Surrogate-model predictions

According to ML-r2SCAN+rVV10, cubic HgF₂(100)/orthorhombic SrBi₂Ta₂O₉(100) has an interface separation energy of 2.15 J/m². At the ML-r2SCAN+rVV10 level, Fm-3m Na2S(110) on Fm-3m CaF2(110) shows an interface separation energy of 0.6 J/m².